According to ML-r2SCAN meta-GGA, La26Zn3In6Ge2Pt2 in C2/m has a plasma frequency of 1.48 eV.
According to ML-r2SCAN meta-GGA, a dilute Ca impurity in zirconium in P6₃/mmc, no. 194 has a heat of solution from its element of 1.10 eV.